Surrogate-model predictions

Calculations on P63/mmc RhTe(10-11) on Cmcm CaTi2O4(001) with surrogate r2SCAN+rVV10 yield an interfacial work of separation of 1.47 J m-2. With surrogate r2SCAN+rVV10, we obtain for I4/mcm Ta5Si3(110) on F-43m TiCoSb(110) (remark: this method failed a lab check: work of separation) an interfacial work of separation of 3.24 J m-2. With surrogate r2SCAN+rVV10, we obtain for Li(110) (Im-3m) grown on KAs(001) (P2$_{1}$2$_{1}$2$_{1}$) (remark: this method failed a lab check: work of separation) an interfacial work of separation of 0.41 J m-2. Calculations on NiSb(10-11) (P6$_{3}$/mmc) grown on KPrO$_{2}$(0001) (R-3m) with surrogate r2SCAN+rVV10 (remark: this method failed a lab check: work of separation) yield an interfacial work of separation of 0.56 J m-2. With surrogate r2SCAN+rVV10, we obtain for SrTiO$_{3}$(110) (Pm-3m) grown on CuInO$_{2}$(11-20) (R-3m) an interfacial work of separation of 1.4 J m-2. Calculations on R-3m HgIn(01-12) on Pm-3n Mo3Ge(100) with surrogate r2SCAN+rVV10 yield an interfacial work of separation of 2.46 J m-2. Calculations on WB(001) (I4$_{1}$/amd) grown on KNdS$_{2}$(10-11) (R-3m) with surrogate r2SCAN+rVV10 (remark: this method failed a lab check: work of separation) yield an interfacial work of separation of 0.56 J m-2. With surrogate r2SCAN+rVV10, we obtain for ThNi$_{2}$(10-10) (P6/mmm) grown on NbPd$_{3}$(001) (I4/mmm) an interfacial work of separation of 4.52 J m-2. With surrogate r2SCAN+rVV10, we obtain for YCu$_{5}$(0001) (P6/mmm) grown on CdS(100) (F-43m) (remark: this method failed a lab check: work of separation) an interfacial work of separation of 2.3 J m-2. With surrogate r2SCAN+rVV10, we obtain for W(100) (Pm-3n) grown on TmTl(100) (Pm-3m) an interfacial work of separation of 3.83 J m-2. With surrogate r2SCAN+rVV10, we obtain for BN(110) (F-43m) grown on AgGaTe$_{2}$(101) (I-42d) an interfacial work of separation of 0.43 J m-2. Calculations on Ir$_{2}$Si(001) (Pnma) grown on Bi(0001) (R-3m) with surrogate r2SCAN+rVV10 yield an interfacial work of separation of 1.79 J m-2. Calculations on a Tl(0001)/PbF$_{2}$(111) stack with surrogate r2SCAN+rVV10 (remark: this method failed a lab check: a work of adhesion's change between two substrates) yield an interfacial work of separation of 0.45 J m-2. With surrogate r2SCAN+rVV10, we obtain for Ru$_{7}$B$_{3}$(0001) (P6$_{3}$mc) grown on MgPd(111) (Pm-3m) an interfacial work of separation of 3.3 J m-2. Calculations on SiTe$_{2}$(0001) (P-3m1) grown on MgBe$_{2}$N$_{2}$(0001) (P-3m1) with surrogate r2SCAN+rVV10 (remark: this method failed a lab check: work of separation) yield an interfacial work of separation of 0.36 J m-2. Calculations on Pmmn Ag3Sn(021) on Pm-3m TiRe(110) with surrogate r2SCAN+rVV10 yield an interfacial work of separation of 3.19 J m-2.